Gd2Hf2O5S2 (I4/mmm) (at a temperature of 300 K) was studied in ML-r2SCAN, where its isotopically pure lattice thermal conductivity equals 7.6 W/(m K).